These calculated values have been blurred a little, so none is exact.

The table lists the approximate HSE binding energy Eb for neutral defects (energy cost of separating the pair) for a complex of Zn-site Al and Ga-site Sn in InGaZnO4 (indium gallium zinc oxide) (P2/m, monoclinic, atomically ordered alloy) as -1.12 eV.
Within approximate HSE, the metastable acceptor level (-/0) below Ec for a complex of Hf-site Sr and Hf-site Ta in ferroelectric orthorhombic hafnium(IV) oxide comes to 5.2 eV.
For arsenic replacing germanium or silicon at the interface between the Ge layer and the Si0.25Ge0.75(001) substrate (1.59×10¹⁴/cm²) (remark: the alloy is an ordered stand-in), the segregation energy from bulk Si0.25Ge0.75 at the approximate r²SCAN level of theory is 0.00 eV.
System: C on O's site next to Nb on Hf's site in monoclinic HfO2 (P21/c) (remark: C_O–Nb_Hf(+7) may not be converged; C_O–Nb_Hf(+5) may not be converged); functional: approximate r²SCAN; transition level (5+/7+) above Ev: about 1.27 eV.
According to approximate r²SCAN, the acceptor level (-/0) above Ev for Ti on Hf's site next to interstitial Li in monoclinic HfO2 (P21/c) equals about 3.69 eV.
Here the EF − Ev at the interface for Fd-3m LaRu2(111) on R-3c TeO3(01-12) (remark: this method failed a lab check: a barrier's change between two metals on one substrate) is given by approximate r²SCAN+rVV10 with HSE06 band edges as about 3.39 eV.
Q: What is the approximate r²SCAN+rVV10 with HSE06 band edges VBO (CdSe relative to Sr3SiO5) for the P63mc CdSe(10-10)/P4/ncc Sr3SiO5(101) interface? A: about 1.3 eV.
Entry for 1L PbI2 on a Ga(010) electrode: approximate r²SCAN+rVV10 unrelaxed separation energy per unit area = about 0.07 J m⁻².
Checked the approximate r²SCAN segregation energy from bulk GaAs for interfacial Si occupying Ga or In lattice sites in the In0.5Ga0.5P/GaAs(001) heterostructure (0.78×10¹⁴/cm²) and got -0.06 eV.
The approximate HSE06 + SOC value of the VBO (Si0.6875Ge0.3125 relative to Si0.375Ge0.5Sn0.125) for a Si1−xGex (x = 0.3125)/Si0.375Ge0.5Sn0.125 heterostructure, pseudomorphic on Si0.25Ge0.75(001) is about -0.46 eV.
As for a complex of Ga-site Hf and Ga-site Zr in monoclinic gallium sesquioxide, the binding energy Eb for Fermi level at the host's own trapped hole's level (energy cost of separating the pair) with approximate HSE comes out at -0.50 eV.
Result for a complex of B-site C and a B vacancy defect in h-boron nitride (remark: v_B can rearrange into a lower defect), approximate HSE level, binding energy Eb for neutral defects (energy cost of separating the pair): 4.03 eV.
This section concerns a complex of O-site C and Hf-site Ta in ordered Hf0.5Zr0.5O2 (Pc, monoclinic, atomically ordered alloy), whose binding energy Eb for neutral defects (energy cost of separating the pair) in approximate HSE is about 2.63 eV.
Entry for an interfacial Se_Ge or Se_Si defect in the Si0.5Ge0.5/Si(110) heterostructure (1.19×10¹⁴/cm²) (remark: the alloy is an ordered stand-in): approximate HSE energy on the Ge site in the first atomic layer of Si0.5Ge0.5 relative to the main interface site = -0.03 eV.
System: the Pnma CaTiO3(001)/Fm-3m CeO2(110) interface; functional: approximate r²SCAN+rVV10 with HSE06 band edges; CBO (CaTiO3 relative to CeO2): about -0.16 eV.
